amorphous Sb18As16Se66 | ML-r²SCAN (remark: a learned potential made the glass) | low-frequency dielectric constant: 17.5
amorphous Ti32Zr31Al24Sn13 oxide | ML-r²SCAN (remark: a learned potential made the glass) | low-frequency dielectric constant: 19.3
amorphous In50Ga25Lu25 oxide | ML-r²SCAN (remark: a learned potential made the glass) | low-frequency dielectric constant: 15.0
amorphous Mg0.92Sr0.08O0.715N0.19 | ML-r²SCAN (remark: a learned potential made the glass) | low-frequency dielectric constant: 11.2
amorphous Mg88B12 oxynitride with 26% N | ML-r²SCAN (remark: a learned potential made the glass) | low-frequency dielectric constant: 10.0
amorphous Sn63Ge25Ga12 oxide | ML-r²SCAN (remark: a learned potential made the glass) | low-frequency dielectric constant: 12.9
amorphous Si31Te44Se25 (at.%) | ML-r²SCAN (remark: a learned potential made the glass) | low-frequency dielectric constant: 8.9
amorphous Al49Ca21Si18B12 oxide | ML-r²SCAN (remark: a learned potential made the glass) | low-frequency dielectric constant: 7.6
amorphous As37Sb14Te49 | ML-r²SCAN (remark: a learned potential made the glass) | low-frequency dielectric constant: 30.5
amorphous Al77Sr23 oxynitride with 25% N | ML-r²SCAN (remark: a learned potential made the glass) | low-frequency dielectric constant: 10.1
amorphous Ta57N9H34 (at.%, mass density 2.162 g cm⁻³) | ML-r²SCAN (remark: a learned potential made the glass) | low-frequency dielectric constant: 16.8
amorphous Sr74Ni18B8 oxide | ML-r²SCAN (remark: a learned potential made the glass) | low-frequency dielectric constant: 13.1
amorphous Si0.72P0.28O1.637N0.335 | ML-r²SCAN (remark: a learned potential made the glass) | low-frequency dielectric constant: 4.57
amorphous In38Ge34Sn28 oxide | ML-r²SCAN (remark: a learned potential made the glass) | low-frequency dielectric constant: 13.1
amorphous (Al2O3)0.29(SiO2)0.555(MgO)0.155 | ML-r²SCAN (remark: a learned potential made the glass) | low-frequency dielectric constant: 6.32
amorphous (ZnO)0.758(In2O3)0.099(SiO2)0.143 | ML-r²SCAN (remark: a learned potential made the glass) | low-frequency dielectric constant: 12.0
amorphous (Ta2O5)0.573(HfO2)0.291(Al2O3)0.137 | ML-r²SCAN (remark: a learned potential made the glass) | low-frequency dielectric constant: 16.1
amorphous Zn36S32Ga32 oxide | ML-r²SCAN (remark: a learned potential made the glass) | low-frequency dielectric constant: 8.5
amorphous Si26B30O12H32 (at.%, mass density 2.206 g cm⁻³) | ML-r²SCAN (remark: a learned potential made the glass) | low-frequency dielectric constant: 10.9
amorphous Ga68Co32 oxide | ML-r²SCAN (remark: a learned potential made the glass) | low-frequency dielectric constant: 11.7
amorphous (Al2O3)0.692(La2O3)0.231(TiO2)0.077 | ML-r²SCAN (remark: a learned potential made the glass) | low-frequency dielectric constant: 13.1
amorphous Mo53Zn47 oxide | ML-r²SCAN (remark: a learned potential made the glass) | low-frequency dielectric constant: 13.0
amorphous (ZrO2)0.53(PbO)0.27(SrO)0.2 | ML-r²SCAN (remark: a learned potential made the glass) | low-frequency dielectric constant: 20.6
amorphous Si71Al22Co7 oxynitride with 8% N | ML-r²SCAN (remark: a learned potential made the glass) | low-frequency dielectric constant: 5.09
amorphous (ZrO2)0.74(HfO2)0.15(SiO2)0.11 | ML-r²SCAN (remark: a learned potential made the glass) | low-frequency dielectric constant: 20.6
amorphous Si64Ga36 oxide | ML-r²SCAN (remark: a learned potential made the glass) | low-frequency dielectric constant: 5.52
amorphous La0.52B0.48O0.6N0.6 | ML-r²SCAN (remark: a learned potential made the glass) | low-frequency dielectric constant: 19.3
amorphous (P2O5)0.407(BaO)0.519(B2O3)0.074 | ML-r²SCAN (remark: a learned potential made the glass) | low-frequency dielectric constant: 8.3
amorphous (ZrO2)0.889(Lu2O3)0.111 | ML-r²SCAN (remark: a learned potential made the glass) | low-frequency dielectric constant: 22.1
amorphous (SnO2)0.775(Ga2O3)0.124(GeO2)0.101 | ML-r²SCAN (remark: a learned potential made the glass) | low-frequency dielectric constant: 13.7
amorphous Si69Zr21B10 oxynitride with 30% N | ML-r²SCAN (remark: a learned potential made the glass) | low-frequency dielectric constant: 7.7
amorphous Sn61La24Ti15 oxide | ML-r²SCAN (remark: a learned potential made the glass) | low-frequency dielectric constant: 17.8